Approximate values: calculated results with some random noise added.

According to approximate r2SCAN, the E_seg (relative to bulk In0.25Ga0.75N) for O in place of N at the interface of In0.25Ga0.75N on GaN(0001) (2.85×10¹⁴ per cm²) equals about -0.01 eV.
The approximate r²SCAN+rVV10 with HSE06 band edges value of the VBO (film relative to the substrate) for Fm-3m CaTe(100) on R3m KNO3(11-20) is 3.84 eV.
Note that the approximate HSE06 energy barrier for three-dimensional migration for Se migration by the vacancy mechanism in AlAs (F-43m, zinc-blende, on As's site, paired with a vacancy of As, charge -2) is about 2.79 eV.
In the approximate HSE06 + SOC description of In0.0625Ga0.9375P/Al0.3125Ga0.6875P on Al0.75Ga0.25P(001), the VBO (first layer relative to the second layer) is about 0.19 eV.
Approximate r2SCAN Em (3D, upper bound) for Ti migration by the interstitial mechanism in BeO (P63mc, wurtzite, charge +4) (remark: In r2SCAN another form that isn't compact lies up to 0.1 eV below the one that the barrier counts from): 2.47 eV.
When hexagonal Ru(10-10) deposited on orthorhombic RuP2(101) (remark: this method failed a lab check: a barrier's change between two metals on one substrate) is treated with approximate r²SCAN+rVV10 with HSE06 band edges, the hole Schottky barrier is 0.53 eV.
If you need the VBO (film relative to the substrate) for rhombohedral ZnSnF6(11-20) covered by rhombohedral LiNbO3(11-20), approximate r²SCAN+rVV10 with HSE06 band edges gives 1.28 eV.
As for substitutional Se on Si site 1 (3 Ge and 1 Si neighbors) in layer 3 of the a-Ti0.33(Si,Ge)0.67/Si0.5Ge0.5 interface (sample 4), the electron SBH shift with approximate r²SCAN (VASP, relaxed) comes out at -0.69 eV.
Our approximate LDA (VASP, mesh ang: 32) estimate of the segregation energy per point defect for Co Σ3(111) GB + C_i (site 1, 4× cell) is about 0.60 eV.
The approximate HSE06 number for the migration barrier Em in the [0 1 0] direction of diffusion of O-site N via O vacancies in monoclinic HfO2 (q=-1) is 3.50 eV.
Going by approximate r2SCAN, the shift in band alignment of InAs with respect to GaSb for the Sc-on-Ga substitutional defect at the interface of InAs on (001)-oriented GaSb (sheet concentration of 1.33×10¹⁴ atoms/cm²) should be -0.02 eV.
Method: approximate HSE06; property: metastable (2+/+) defect level below the bottom of the conduction band; structure: a nearest-neighbor H(i)–Ta(Hf) pair in HfO2 (Pca21, no. 29); value: about 1.7 eV.
For Ru (10-13) GB structure 2 with C_i at site 1, the segregation energy per point defect at the approximate r2SCAN level of theory is about -0.8 eV.
Result for Ga on In's site next to interstitial O in bixbyite In2O3 (Ia-3), approximate PBE0 level, pairing energy for (Ga(In)–O(i))• formed from Ga(In)× + O(i)• (positive if bound): about 0.7 eV.
Note that the approximate r2SCAN E_seg (relative to bulk In0.25Ga0.75N) for Sc substituting for Ga or In at the In0.25Ga0.75N/GaN(0001) interface (sheet concentration of 0.95×10¹⁴ atoms/cm²) (remark: a nearly equal site gives another shift) is 0.0 eV.
Estimated pairing energy for (Vac(O)–Vac(O))•••• formed from Vac(O)•• + Vac(O)•• (positive if bound) for a nearest-neighbor Vac(O)–Vac(O) pair in α-BeO (remark: v_O–v_O(+4) may not be converged) (approximate PBE0): -2.1 eV.
Here the Em (3D, upper bound) for migration of the vanadium interstitial in 4H-SiC (q=+2, unpaired electrons: 3) is given by approximate r2SCAN as 4.2 eV.
The value we adopt for the approximate r²SCAN (VASP, unrelaxed, k points: 4) energy change on segregation from the bulk of the boron dopant replacing silicon at site 2 of atomic plane 4 (coordinated by 4 Si) at the interface between silicon and amorphous Ti0.50Si0.50, sample 5 is -0.71 eV.
